Li₅ReN₄ in No. 59, T = 300 K
functional: ML-r2SCAN meta-GGA
phonon thermal conductivity of the isotopically pure crystal: 8 W/m-K

CrSn(SO₄)₂ in No. 12, temperature: 300
functional: ML-r2SCAN meta-GGA
direction-averaged phonon thermal conductivity of the isotopically pure crystal at room temperature from the Boltzmann transport equation with r2SCAN: 1.2 W/m-K